Ba2Cu2LaO8V [P4/mmm] by ML-DFT (r2SCAN) → small-sphere absorption in water over the 400–700 nm range 8.61 μm²/μm³
BaLa3Ag4 intermetallic [P4/mmm] by ML-DFT (r2SCAN) → small-sphere absorption in water over the 400–700 nm range 26.6 μm²/μm³
yttrium palladium antimonide YPdSb [P3m1] by ML-r²SCAN+rVV10 → small-sphere absorption in water over the 400–700 nm range 12.2 μm²/μm³
Y12Al14Pb4Au7 intermetallic [Cm] by ML-DFT (r2SCAN) → small-sphere absorption in water over the 400–700 nm range 13.9 μm²/μm³
Ca3Ge4Pd2Sn6Y3 [P1] by ML-DFT (r2SCAN) → small-sphere absorption in water over the 400–700 nm range 14.9 μm²/μm³
Sc3In2Sn4 intermetallic [C2/m] by ML-DFT (r2SCAN) → small-sphere absorption in water over the 400–700 nm range 12.3 μm²/μm³
Be6AlPt8 intermetallic [Fm-3m] by ML-DFT (r2SCAN) → small-sphere absorption in water over the 400–700 nm range 19.4 μm²/μm³
Hf3CuBi3Ir2 intermetallic [I4/mmm] by ML-DFT (r2SCAN) → small-sphere absorption in water over the 400–700 nm range 11.1 μm²/μm³
nickel antimonide Ni2Sb3 [P63/mmc] by ML-DFT (r2SCAN) → small-sphere absorption in water over the 400–700 nm range 13.7 μm²/μm³
Ti24Al7SiPd16 [P4/mmm] by ML-DFT (r2SCAN) → small-sphere absorption in water over the 400–700 nm range 16.3 μm²/μm³
TiNbSi [P4/nmm] by ML-DFT (r2SCAN) → small-sphere absorption in water over the 400–700 nm range 13.0 μm²/μm³
zinc platinum germanide Zn3Pt4Ge2 [C2/m] by ML-DFT (r2SCAN) → small-sphere absorption in water over the 400–700 nm range 19.4 μm²/μm³